compound, theory, remark, result
interface of BaHf0.25Ti0.75O3 with SrSnO3 (substrate: KTaO3(001)), an ML model of a dielectric-dependent hybrid with spin–orbit coupling, this method failed a lab check, conduction band step from BaHf0.25Ti0.75O3 to SrSnO3 0.38 eV
interface of β-Al1.25In0.25Ga0.5O3 with β-(Al0.75In0.25)2O3 (substrate: β-Al1.25Ga0.75O3(010)), an ML model of a dielectric-dependent hybrid with spin–orbit coupling, this method failed a lab check, conduction band step from β-Al1.25In0.25Ga0.5O3 to β-Al1.5In0.5O3 0.02 eV
interface of Ba0.5Sr0.5Zr0.25Sn0.75O3 with NaTaO3 (substrate: AgNbO3(001)), an ML model of a dielectric-dependent hybrid with spin–orbit coupling, this method failed a lab check, conduction band step from Ba0.5Sr0.5Zr0.25Sn0.75O3 to NaTaO3 -0.87 eV
interface of YSc0.25In0.75O3 with BaTiO3 (substrate: SrTiO3(001)), an ML model of a dielectric-dependent hybrid with spin–orbit coupling, this method failed a lab check, conduction band step from YSc0.25In0.75O3 to BaTiO3 -2.17 eV
interface of β-(Al0.375Ga0.625)2O3 with β-(In0.25Ga0.75)2O3 (substrate: β-Ga2O3(−201)), an ML model of a dielectric-dependent hybrid with spin–orbit coupling, this method failed a lab check, conduction band step from β-Al0.75Ga1.25O3 to β-In0.5Ga1.5O3 -0.77 eV
β-Al0.75Ga1.25O3/β-Al1.5Ga0.5O3 on β-Al0.5Ga1.5O3(001), an ML model of a dielectric-dependent hybrid with spin–orbit coupling, this method failed a lab check, conduction band step from β-Al0.75Ga1.25O3 to β-Al1.5Ga0.5O3 0.66 eV
Ca0.5Pb0.5SnO3/LaGaO3 on Ba0.5Ca0.5TiO3(001), an ML model of a dielectric-dependent hybrid with spin–orbit coupling, this method failed a lab check, conduction band step from Ca0.5Pb0.5SnO3 to LaGaO3 1.31 eV
β-Al0.5In0.5GaO3/β-Ga2O3 on β-AlIn0.25Ga0.75O3(001), an ML model of a dielectric-dependent hybrid with spin–orbit coupling, this method failed a lab check, conduction band step from β-Al0.5In0.5GaO3 to β-Ga2O3 0.07 eV
β-Ga2O3/β-AlIn0.25Ga0.75O3 on β-Al0.5Ga1.5O3(−201), an ML model of a dielectric-dependent hybrid with spin–orbit coupling, this method failed a lab check, conduction band step from β-Ga2O3 to β-AlIn0.25Ga0.75O3 0.62 eV
interface of YInO3 with NaSbO3 (substrate: SrTiO3(001)), an ML model of a dielectric-dependent hybrid with spin–orbit coupling, this method failed a lab check, conduction band step from YInO3 to NaSbO3 -2.62 eV
interface of KTa0.5Nb0.5O3 with NaNbO3 (substrate: PrScO3(001)), an ML model of a dielectric-dependent hybrid with spin–orbit coupling, this method failed a lab check, conduction band step from KTa0.5Nb0.5O3 to NaNbO3 -0.07 eV
interface of β-Al1.25In0.25Ga0.5O3 with β-Al0.75In0.5Ga0.75O3 (substrate: β-Al0.75In0.5Ga0.75O3(001)), an ML model of a dielectric-dependent hybrid with spin–orbit coupling, this method failed a lab check, conduction band step from β-Al1.25In0.25Ga0.5O3 to β-Al0.75In0.5Ga0.75O3 -0.52 eV
interface of SrZrO3 with YLuO3 (substrate: NaTa0.25Nb0.75O3(001)), an ML model of a dielectric-dependent hybrid with spin–orbit coupling, this method failed a lab check, conduction band step from SrZrO3 to YLuO3 1.54 eV
interface of La0.5Y0.5Al0.5In0.5O3 with LaAlO3 (substrate: LSAT(001)), an ML model of a dielectric-dependent hybrid with spin–orbit coupling, this method failed a lab check, conduction band step from La0.5Y0.5Al0.5In0.5O3 to LaAlO3 -0.82 eV
interface of β-Al0.5In0.25Ga1.25O3 with β-(Al0.625Ga0.375)2O3 (substrate: β-Al1.25Ga0.75O3(−201)), an ML model of a dielectric-dependent hybrid with spin–orbit coupling, this method failed a lab check, conduction band step from β-Al0.5In0.25Ga1.25O3 to β-Al1.25Ga0.75O3 0.90 eV
interface of β-(In0.125Ga0.875)2O3 with β-(Al0.75Ga0.25)2O3 (substrate: β-Al1.25In0.25Ga0.5O3(−201)), an ML model of a dielectric-dependent hybrid with spin–orbit coupling, this method failed a lab check, conduction band step from β-In0.25Ga1.75O3 to β-Al1.5Ga0.5O3 1.31 eV
BaSn0.75Ti0.25O3/La0.5Bi0.5Sc0.5In0.5O3 on KTaO3(001), an ML model of a dielectric-dependent hybrid with spin–orbit coupling, this method failed a lab check, conduction band step from BaSn0.75Ti0.25O3 to La0.5Bi0.5Sc0.5In0.5O3 0.63 eV
interface of Ca0.5Pb0.5Zr0.5Sn0.5O3 with SrZr0.75Hf0.25O3 (substrate: LaScO3(001)), an ML model of a dielectric-dependent hybrid with spin–orbit coupling, this method failed a lab check, conduction band step from Ca0.5Pb0.5Zr0.5Sn0.5O3 to SrZr0.75Hf0.25O3 0.25 eV
interface of β-(Al0.75In0.25)2O3 with β-(Al0.25Ga0.75)2O3 (substrate: β-AlIn0.25Ga0.75O3(010)), an ML model of a dielectric-dependent hybrid with spin–orbit coupling, this method failed a lab check, conduction band step from β-Al1.5In0.5O3 to β-Al0.5Ga1.5O3 -0.30 eV
interface of β-AlGaO3 with β-AlIn0.25Ga0.75O3 (substrate: β-AlGaO3(010)), an ML model of a dielectric-dependent hybrid with spin–orbit coupling, this method failed a lab check, conduction band step from β-AlGaO3 to β-AlIn0.25Ga0.75O3 -0.57 eV
interface of β-Ga2O3 with β-(Al0.625Ga0.375)2O3 (substrate: β-Al0.5In0.25Ga1.25O3(001)), an ML model of a dielectric-dependent hybrid with spin–orbit coupling, this method failed a lab check, conduction band step from β-Ga2O3 to β-Al1.25Ga0.75O3 1.08 eV
interface of LaScO3 with CaSnO3 (substrate: Ba0.5Sr0.5TiO3(001)), an ML model of a dielectric-dependent hybrid with spin–orbit coupling, this method failed a lab check, conduction band step from LaScO3 to CaSnO3 -2.14 eV
interface of LaScO3 with BaTiO3 (substrate: KNbO3(001)), an ML model of a dielectric-dependent hybrid with spin–orbit coupling, this method failed a lab check, conduction band step from LaScO3 to BaTiO3 -2.82 eV
LaAlO3/KTa0.5Nb0.5O3 on Na0.5Ag0.5SbO3(001), an ML model of a dielectric-dependent hybrid with spin–orbit coupling, this method failed a lab check, conduction band step from LaAlO3 to KTa0.5Nb0.5O3 -2.26 eV